ML estimates (not simulated directly).

When crystalline BeCr on amorphous HfO2 is calculated with ML-r2SCAN (remark: a learned potential made the glass), the work of separation W_sep without relaxation is 3.02 J/m2.

We ran ML-r2SCAN+rVV10 on K5LiBr6 (space group C2/m) and found that its formation energy per atom is -1.93 eV atom⁻¹.

We ran ML-r2SCAN on the Ra2Ni3O8 (103) surface (space group I-42m, No. 121) and found that its VBM depth below vacuum is 4.33 eV.

When (Al2O3)0.37(SiO2)0.521(MgO)0.11 glass is calculated with an ML model of a learned potential, the mass per unit volume is 2.60 g/cm3.

When the Rh (111)–ML BiOBr interface is calculated with ML-r2SCAN+rVV10 with HSE06 band edges (remark: this method failed a lab check), the n-type barrier height is -0.33 eV.

When P63/mmc MnAs(10-11) on Imma Zn2SnO4(001) [spinel (100)] is calculated with ML-r2SCAN+rVV10 with HSE06 band edges (remark: this method failed a lab check), the n-type barrier height is 0.01 eV.

We ran ML-r2SCAN on the Mg-Sc-Ir-Rh compound MgSc5Ir3Rh3 (space group P4/n, No. 85) and found that its Drude plasma frequency is 4.53 eV.

We ran ML-r2SCAN on the Pt-Rh-Pd compound Pt5RhPd2 (space group P312, No. 149) and found that its estimated E_gap is 0.00 eV.

When Fm-3m RbH(100) on Cmcm Y3Ge4(001) is calculated with ML-r2SCAN+rVV10 (remark: this method failed a lab check), the work of separation is 0.80 J/m2.

We ran ML-r2SCAN+rVV10 with HSE06 band edges on BeO (10-10) [P63mc] deposited on SrNiF6 (11-20) [R-3m] and found that its hole barrier from the film into the substrate is 1.76 eV.

We ran ML-HSE06 on the (101) surface plane of zinc gallium aluminum telluride Zn2GaAlTe4 (space group I-42m, No. 121) (from the bulk band edges) and found that its VBM depth below vacuum is 5.12 eV.

When Al34Se66 glass is calculated with ML-r2SCAN+rVV10 (remark: a learned potential made the glass), the formation energy E_f is -0.68 eV atom⁻¹.